Machine-learning estimates, not calculations

IGZO (InGaZnO$_{4}$) (space group P2/m), yttrium–manganese complex (YGa–MnGa), ordered alloy by surrogate hybrid DFT (HSE06) → E$_{b}$ (> 0 is attractive) for E$_{F}$ = E$_{v}$ + E$_{g}$/2 0.12 eV
C-type scandia, oxygen–carbon complex (O$_\text{i}$–C$_\text{O}$) by surrogate hybrid DFT (HSE06) → E$_{b}$ (> 0 is attractive) for C$_\text{O}^{+2}$ + O$_\text{i}^{-2}$ -> (C$_\text{O}$-O$_\text{i}$)$^{0}$ 3.34 eV
monoclinic gallium(III) oxide, potassium–rhenium complex (K$_\text{i}$–Re$_\text{Ga}$) by ML-hybrid DFT (HSE06) → E$_{b}$ (> 0 is attractive) for Re$_\text{Ga}^{+1}$ + K$_\text{i}^{+1}$ -> (Re$_\text{Ga}$-K$_\text{i}$)$^{+2}$ -0.35 eV
aluminum nitride (AlN), potassium–tantalum complex (K$_\text{i}$–Ta$_\text{Al}$) by ML-estimated hybrid DFT (HSE06) → E$_{b}$ (> 0 is attractive) for Ta$_\text{Al}^{+1}$ + K$_\text{i}^{+1}$ -> (Ta$_\text{Al}$-K$_\text{i}$)$^{+2}$ -0.22 eV